# Neural-network predictions for materials that may not exist

ML-DFT (r2SCAN) gives Sr(BrO3)2·H2O(20-1) surface (space group C2/c, no. 15) an ionisation energy of 7.46 eV.
ML-r²SCAN+D4 gives the (001) surface of SbAsO3 (space group P21) an ionisation energy of 5.98 eV.
ML-r²SCAN+U predicts that Ga2ZrO5(001) surface (space group P-1, no. 2) has an ionisation energy of 7.34 eV.
ML-DFT (r2SCAN) gives the (100) surface of LiY2RuO6 (space group P21/c) an ionisation energy of 5.00 eV.
ML-DFT (r2SCAN) predicts that AgZn2AlTeS3(112) surface (space group C2/c, no. 15) has an ionisation energy of 5.85 eV.
ML-r²SCAN+rVV10 gives GdLu3S6(001) surface (space group P2_1/m, no. 11) an ionisation energy of 5.83 eV.
ML-DFT (r2SCAN) predicts that MgVZn2Se4(100) surface (space group P2/c, no. 13) has an ionisation energy of 4.70 eV.
ML-DFT (r2SCAN) gives CsAgMnO2(001) surface (space group I-4m2, no. 119) an ionisation energy of 1.26 eV.
ML-DFT (r2SCAN) predicts that HgInO2(31-1) surface (space group C2/m, no. 12) has an ionisation energy of 5.62 eV.
ML-r²SCAN+rVV10 gives MgAcAgSe3(130) surface (space group Cmcm, no. 63) an ionisation energy of 4.79 eV.
ML-DFT (r2SCAN) predicts that ordered Ga0.5Al0.5As0.5P0.5(201) surface (space group Pmm2, no. 25) has an ionisation energy of 5.55 eV.
ML-DFT (r2SCAN) gives the (101) surface of Zn3GeSe5 (space group Pnma) an ionisation energy of 5.77 eV.
ML-DFT (r2SCAN) predicts that the (100) surface of Na2GeO3 (space group Cmc21) has an ionisation energy of 5.06 eV.
ML-r²SCAN+rVV10 gives the (001) surface of Ca2HfO4 (space group I4/mmm) an ionisation energy of 4.96 eV.
ML-DFT (r2SCAN) gives Li4Pb3O8(0001) surface (space group R-3m, no. 166) an ionisation energy of 6.15 eV.
ML-r²SCAN+rVV10 predicts that the (10-14) surface of KAlTe2 (space group R-3m) has an ionisation energy of 4.59 eV.
ML-DFT (r2SCAN) predicts that K2Te3O7(1-11) surface (space group P-1, no. 2) has an ionisation energy of 5.60 eV.
ML-DFT (r2SCAN) gives La2O3(111) surface (space group Ia-3, no. 206) an ionisation energy of 4.88 eV.
ML-DFT (r2SCAN) predicts that Ca3Ga2O6(11-20) surface (space group R3m, no. 160) has an ionisation energy of 4.77 eV.
ML-DFT (r2SCAN) gives Rb2AuBi(151) surface (space group Cmcm, no. 63) an ionisation energy of 2.20 eV.
ML-DFT (r2SCAN) gives the (100) surface of AgGaSiS4 (space group I-4) an ionisation energy of 6.48 eV.
ML-r²SCAN+rVV10 gives the (010) surface of Zr2Te5S2O12 (space group P-1) an ionisation energy of 6.07 eV.
ML-DFT (r2SCAN) gives the (111) surface of BaCaPb (space group Pnma) an ionisation energy of 2.58 eV.
ML-DFT (r2SCAN) gives the (10-10) surface of MgTe (space group P63mc) an ionisation energy of 6.14 eV.